formula	symmetry	theory	remark	estimated gap slope with log volume [eV]
rhombohedral Ca3Rh2O6	No. 167	ML-r2SCAN	-	-1.10
monoclinic CdMn(AsO4)2	No. 11	ML-r2SCAN+U	-	-2.21
orthorhombic Mg2Nb2O7	No. 46	ML-r2SCAN	-	-0.37
trigonal Ba2Ni2AlF11	No. 145	ML-r2SCAN+U	-	-0.35
orthorhombic Rb5ZnCr7Te2O18	No. 41	ML-r2SCAN	-	0.31
tetragonal La2WO6	No. 136	ML-r2SCAN+U	-	-1.58
monoclinic KSm(PbO3)2	No. 15	ML-r2SCAN	4f levels left out	-1.93
triclinic ordered Ba2Mg0.5Zn0.5S3	No. 2	ML-r2SCAN+rVV10	-	2.00
tetragonal FeSnAsO6	No. 102	ML-r2SCAN+U	-	-5.67
monoclinic Sr2PdF7	No. 15	ML-r2SCAN	-	0.22
orthorhombic Zn2GaSbN4	No. 31	ML-r2SCAN	-	-4.15
SrRb2PdF8	P2/m	ML-r2SCAN	-	0.20
monoclinic ErRuO4	No. 14	ML-r2SCAN	4f levels left out	0.90
orthorhombic Mn7Tl3Ga3O21	No. 55	ML-r2SCAN+U	-	-0.78
PrNbO4	C2/m	ML-r2SCAN	4f levels left out	-1.04
orthorhombic Li3Fe(BO3)2	No. 33	ML-r2SCAN	-	-0.38
orthorhombic MgGeB6	No. 64	ML-r2SCAN	-	0.56
tetragonal Li2MnGaN4	No. 82	ML-r2SCAN	-	0.06
monoclinic CaAg2TiF8	No. 10	ML-r2SCAN	-	1.96
AlInTe2S	I41md	ML-r2SCAN+rVV10	-	1.75
tetragonal ordered Mg2Sn0.5Si0.5	No. 123	ML-r2SCAN	-	1.01
triclinic In2Mo3O12	No. 1	ML-r2SCAN	-	-0.56
orthorhombic CsDySb2Se5	No. 62	ML-r2SCAN+rVV10	4f levels left out	1.67